Values estimated by a neural network for real and hypothetical materials (not calculations)

ML-r²SCAN+rVV10 gives amorphous lanthanum barium oxide (La0.56Ba0.44O1.28) (remark: a learned potential made the glass) a ρ of 5.75 g/cm³.
ML-DFT-r2SCAN gives W-B-Ta metallic glass (35 at.% B and 17 at.% Ta, balance W) (remark: a learned potential made the glass) a ρ of 15.77 g/cm³.
ML-r²SCAN+rVV10 gives amorphous Pb89Nb11 oxide (remark: a learned potential made the glass) a ρ of 7.76 g/cm³.
ML-r²SCAN+rVV10 gives a-Te-S-Sn (6 at.% S and 5 at.% Sn, balance Te) (remark: a learned potential made the glass) a ρ of 5.69 g/cm³.